These calculated values have been blurred a little, so none is exact

At the approximate HSE06 level, a complex of substitutional Ca on the Zr sublattice and substitutional N on the O sublattice in monoclinic ZrO2 (P21/c) shows a distance of the +2/+1 level below the conduction band of 3.06 eV.
According to approximate HSE06, a complex of Cu in place of one Ga atom and Ga replacing an As atom in zinc-blende GaAs (remark: Cu_Ga–Ga_As(+2) can rearrange into a lower defect; Cu_Ga–Ga_As can rearrange into a lower defect) has a transition level below conduction band (+2/0) of 0.93 eV.
At the approximate HSE06 level, the V_P-H_i complex in zinc-blende GaP (remark: v_P–H_i can rearrange into a lower defect) shows a distance of the 0/-1 level below the conduction band of 1.28 eV.
At the approximate HSE06 level, an extra, interstitial N atom in monoclinic HfO2 (remark: N_i can rearrange into a lower defect) shows an energy of the +1/0 transition below the conduction band bottom of 2.87 eV.
At the approximate HSE06 level, the nearest-neighbour configuration of one Zr atom in place of a host Si atom and the F-on-O substitution in alpha-quartz SiO2 (P3221) shows a transition level below conduction band (+1/-1) of 2.54 eV.
According to approximate HSE06, N on O's site in MgO (Fm-3m) has a E_C − ε(0/-1) of 3.88 eV.
At the approximate HSE06 level, C on O's site next to F on O's site in α-Al2O3 (remark: C_O–F_O(-1) has rearranged away from the named sites) shows a -1/-3 thermodynamic level below the CBM of 0.64 eV.
At the approximate HSE06 level, one Mg atom in place of a host Zn atom and N substituting for O on neighbouring sites in InGaZnO4 (P2/m) (an ordered alloy) (remark: Mg_Zn–N_O(+4) has rearranged away from the named sites; Mg_Zn–N_O(+4) may not be converged) shows a ε(+4/0) measured down from the conduction band edge of 1.29 eV.
At the approximate HSE06 level, N on the O site next to a H atom at an interstitial site in HfSiO4 (I41/amd) shows a transition level below conduction band (+2/0) of 6.13 eV.
At the approximate HSE06 level, a vacant Zn site directly beside N at a site normally held by Te in cubic ZnTe (remark: N_Te–v_Zn(+1) can rearrange into a lower defect; the host may rearrange around N_Te–v_Zn(+1); N_Te–v_Zn can rearrange into a lower defect) shows a CBM-referenced depth of ε(+1/0) of 1.95 eV.
According to approximate HSE06, a missing S atom beside Cl on the S site in zinc-blende ZnS (F-43m) has a transition level below conduction band (+3/+1) of 1.86 eV.